Properties predicted by machine learning for known or invented materials (not calculations):

Q: What does ML-HSE06 give for triclinic Ba21La3Co8O40 [P1]?
A: The estimated band gap is 2.06 eV.

Q: What does ML-r²SCAN give for monoclinic Sr2Cu(SbO4)2 (120) [C2/m] (from the bulk band edges)?
A: The valence band maximum below the vacuum level is 5.91 eV.